ML-DFT (r2SCAN) gives Sc₃HfCu₄ (R3̄m) an E_form of -0.23 eV atom⁻¹.
ML-r2SCAN+rVV10 gives NbTeSI₂ (P1̄) an electron band mass of 1.35 m_e.
ML-r2SCAN+rVV10 gives a (011̄) slab of Ca₂SiO₃ (P1̄) (from the bulk band edges) a VBM depth below vacuum of 3.40 eV.
ML-r2SCAN+rVV10 with HSE06 band edges gives the interface between Ru(0001) and SrO-ended SrTiO₃(001) a barrier height ΦBn of 1.31 eV.
ML-DFT (r2SCAN) predicts that La3Tm3Sc2Bi4O18 (Pmc21) has a bulk modulus of 120 GPa.
ML-DFT (r2SCAN) predicts that the (100) surface of Ca6Cu2N (P21/c) has a surface formation energy of 0.58 J m⁻².
ML-r2SCAN+rVV10 gives amorphous Nb61Hf39 oxide (remark: a learned potential made the glass) a modulus of elasticity of 91 GPa.
ML-r2SCAN+rVV10 with HSE06 band edges gives P4/nmm CuMnAs(001) on Pbam Bi2Al4O9(010) (remark: this method failed a lab check) a barrier height ΦBn of 1.05 eV.
ML-r2SCAN+rVV10 gives the BiO₂(111) [C2/c]/TiAl(101) [P4/mmm] interface (remark: this method failed a lab check) a work of separation of 5.61 J m⁻².
ML-r2SCAN+rVV10 gives amorphous Si84Na12Zn4 oxide (remark: a learned potential made the glass) a density of 2.33 g cm⁻³.
ML-r2SCAN with HSE06 band edges gives ErGa₃ in contact with ZnTe(001) (remark: this method failed a lab check; 4f levels left out) a barrier height ΦBn of 0.83 eV.
ML-DD-r2SCANH with spin-orbit coupling predicts that La3CuGeSe7 (P63) has an estimated electronic band gap of 2.26 eV.
ML-DFT (r2SCAN) gives RhCuGe₂₄Si₃₂P₆ (P1) a bulk modulus of 87 GPa.
ML-DFT (r2SCAN) gives Na₄B₅C₅ (P4/nmm) a direction-averaged coefficient of linear thermal expansion (CLTE) at 300 K of 12.9 ppm/K.
an ML model of a dielectric-dependent hybrid with spin–orbit coupling predicts that β-Al0.5In0.5GaO3/β-Al1.25In0.5Ga0.25O3 on β-Ga2O3(010) (remark: this method failed a lab check) has a valence band offset (first layer relative to the second layer) of 0.35 eV.
ML-r2SCAN+rVV10 gives Zr₅TiO₁₂ (Pc) an E_form of -3.72 eV atom⁻¹.